Approximate values from a learned model for known or invented materials (not simulated directly)

HfAg₄Zn₅(103) surface (P4/mmm, no. 123) by ML-r2SCAN → surface energy 1.2 J/m²
TiCr₂Sn₆(011) surface (C222, no. 21) by ML-r2SCAN+rVV10 → surface energy 1.0 J/m²
ZnBe₃₁O₃₂(111̄) surface (Fmm2, no. 42) by ML-r2SCAN → surface energy 1.5 J/m²
Cu₂InGa₃(113) surface (P4̄m2, no. 115) by ML-r2SCAN → surface energy 0.9 J/m²
Mo₂CuAl₅(111) surface (P4/mmm, no. 123) by ML-r2SCAN → surface energy 2.0 J/m²
La₅Ga₂(001) surface (C2/c, no. 15) by ML-r2SCAN → surface energy 0.9 J/m²
Sc₂CaIr₃(010) surface (Cmmm, no. 65) by ML-r2SCAN → surface energy 1.7 J/m²
Cu₂VSe₂(100) surface (I4̄2d, no. 122) by ML-r2SCAN+rVV10 → surface energy 0.6 J/m²
Ni6Bi3Pd4Pt8Au9 (P3m1), (01-11) surface by ML-r2SCAN+rVV10 → surface energy 1.5 J/m²
Ca4Ag5Au2 (P2/m), (101) surface by ML-r2SCAN → surface energy 0.7 J/m²
La2Ir2O7 (Fd-3m), (110) surface by ML-r2SCAN → surface energy 1.3 J/m²
AuIr5S8 (F-43m), (110) surface by ML-r2SCAN+rVV10 → surface energy 1.1 J/m²